Values estimated by a neural network for real and hypothetical materials (not simulated directly).

Within ML-r2SCAN, C₄H₆O₂S₂ (space group No. 2) is found to have a static dielectric constant of 4.1. Within ML-PBEsol+U, TaV2MoO6 (space group R3) is found to have a static dielectric constant of 18. Within ML-r²SCAN+rVV10, Ag₂Ga₃ZnAsS₈ (space group No. 141) is found to have a static dielectric constant of 16. Cd₂CaAs₂ (space group No. 164) was studied in ML-r2SCAN, where its static dielectric constant equals 22. Within ML-r²SCAN+U and HSE06, CrTlF₄ (space group No. 14) is found to have a static dielectric constant of 12. ordered Cd₀.₈₇₅Zn₀.₁₂₅Se (space group No. 216) was studied in ML-r²SCAN and r²SCAN+rVV10, where its static dielectric constant equals 10. Within ML-r²SCANh, La2Nd5Y3N10 (space group Pna21) is found to have a static dielectric constant of 68. Within ML-r2SCAN, Mo₂Ag₂Se₇ (space group No. 2) is found to have a static dielectric constant of 12. RhInSr₃O₆ (space group No. 167) was studied in ML-r2SCAN, where its static dielectric constant equals 13. Within ML-r2SCAN, Sc₂H₃C₇N₇ (space group No. 42) is found to have a static dielectric constant of 6.4. Within ML-r²SCAN+U and HSE06, W₂Mg₂Sr₂O₉ (space group No. 139) is found to have a static dielectric constant of 24. Within ML-r2SCAN, CsLaO2 (space group R-3m) is found to have a static dielectric constant of 24. ZnPbO₂ (space group No. 164) was studied in ML-r2SCAN, where its static dielectric constant equals 15. Within ML-r²SCAN and HSE06, Hg₃Cu₃Li₂Na₆F₂₆ (space group No. 1) is found to have a static dielectric constant of 7. InBiMgS₃ (space group No. 160) was studied in ML-HSEsol, where its static dielectric constant equals 39. Within ML-r2SCAN, Cr₂Ca₃O₇ (space group No. 116) is found to have a static dielectric constant of 33. Within ML-r2SCAN, V₄GaRbO₁₂ (space group No. 12) is found to have a static dielectric constant of 12. Within ML-r²SCAN and r²SCAN+rVV10, GaAt₃ (space group No. 12) is found to have a static dielectric constant of 9. AgVO₅Se (space group No. 57) was studied in ML-r2SCAN, where its static dielectric constant equals 19. VInO₃ (space group No. 63) was studied in ML-r²SCAN, with HSE06's ε∞, where its static dielectric constant equals 13. Within ML-r²SCANh, YNdB₂N₄ (space group No. 1) is found to have a static dielectric constant of 16. Within ML-r2SCAN, Pb₂Ag₃TmCa₆S₁₁ (space group No. 148) is found to have a static dielectric constant of 26. Within ML-r2SCAN, bismuth nickelate (BiNiO₃) (space group No. 146) is found to have a static dielectric constant of 21. Cu₂BiKB₂Se₆ (space group No. 1) was studied in ML-HSE06, where its static dielectric constant equals 12. Within ML-r2SCAN, BeAg₂GeS₄ (space group No. 82) is found to have a static dielectric constant of 9. In₃TeAs₃Se₂ (space group No. 58) was studied in ML-r²SCAN and r²SCAN+rVV10, where its static dielectric constant equals 15. Within ML-r²SCAN+U and HSE06, FeZn₂O₃Cl (space group No. 65) is found to have a static dielectric constant of 14. Bi2MgTe4 (space group Fd-3m) was studied in ML-r²SCAN0, where its static dielectric constant equals 25. Within ML-r2SCAN, InAsO4·H2O (space group P-1) is found to have a static dielectric constant of 8. ZnBe₃SiTe₄S₂ (space group No. 115) was studied in ML-r2SCAN, where its static dielectric constant equals 9. Mg6ZnVO8 (space group P4/mmm) was studied in ML-r²SCAN+U+rVV10 and HSE06, where its static dielectric constant equals 10. Within ML-r2SCAN, silylpotassium (KSiH₃) (space group No. 11) is found to have a static dielectric constant of 7.